Estimates from a network trained on simulations (not first-principles results).

Calculations on amorphous Hf<sub>0.9</sub>Zn<sub>0.1</sub>O<sub>1.9</sub> on top of SiGe with ML-r²SCAN with hybrid band edges (remark: a learned potential made the glass; this method failed a lab check) yield a ΔE<sub>c</sub> (Hf<sub>0.9</sub>Zn<sub>0.1</sub>O<sub>1.9</sub> relative to SiGe) of 1.98 eV.
Calculations on amorphous SrO on top of 1L-MoS<sub>2</sub> with ML-r²SCAN with hybrid band edges (remark: a learned potential made the glass; this method failed a lab check) yield a ΔE<sub>c</sub> (SrO relative to MoS<sub>2</sub>) of 2.73 eV.
Calculations on amorphous Hf0.8Sr0.2O1.31N0.33 on monolayer MoSe2 with ML-r²SCAN with hybrid band edges (remark: a learned potential made the glass; this method failed a lab check) yield a ΔE<sub>c</sub> (Hf<sub>0.8</sub>Sr<sub>0.2</sub>O<sub>1.31</sub>N<sub>0.33</sub> relative to MoSe<sub>2</sub>) of 2.45 eV.
Calculations on amorphous Al<sub>0.9</sub>Sr<sub>0.1</sub>O<sub>0.88</sub>N<sub>0.38</sub> on top of GaN with ML-r²SCAN with hybrid band edges (remark: a learned potential made the glass; this method failed a lab check) yield a ΔE<sub>c</sub> (Al<sub>0.9</sub>Sr<sub>0.1</sub>O<sub>0.88</sub>N<sub>0.38</sub> relative to GaN) of 1.96 eV.
With ML-r²SCAN with hybrid band edges, we obtain for amorphous Y<sub>0.6</sub>Sm<sub>0.4</sub>O<sub>1.5</sub> on top of GaSb (remark: a learned potential made the glass; this method failed a lab check; 4f levels left out) a ΔE<sub>c</sub> (Y<sub>0.6</sub>Sm<sub>0.4</sub>O<sub>1.5</sub> relative to GaSb) of 2.00 eV.
Calculations on amorphous Ta<sub>0.8</sub>Si<sub>0.2</sub>O<sub>2.4</sub> on top of 4H-SiC with ML-r²SCAN with hybrid band edges (remark: a learned potential made the glass; this method failed a lab check) yield a ΔE<sub>c</sub> (Ta<sub>0.8</sub>Si<sub>0.2</sub>O<sub>2.4</sub> relative to 4H-SiC) of 0.51 eV.
With ML-r²SCAN with hybrid band edges, we obtain for amorphous Be<sub>0.7</sub>Hf<sub>0.3</sub>O<sub>1.3</sub> on top of GaSb (remark: a learned potential made the glass; this method failed a lab check) a ΔE<sub>c</sub> (Be<sub>0.7</sub>Hf<sub>0.3</sub>O<sub>1.3</sub> relative to GaSb) of 2.96 eV.
With ML-r²SCAN with hybrid band edges, we obtain for amorphous Si<sub>0.7</sub>Zr<sub>0.3</sub>O<sub>1.45</sub>N<sub>0.36</sub> on top of 4H-SiC (remark: a learned potential made the glass; this method failed a lab check) a ΔE<sub>c</sub> (Si<sub>0.7</sub>Zr<sub>0.3</sub>O<sub>1.45</sub>N<sub>0.36</sub> relative to 4H-SiC) of 1.54 eV.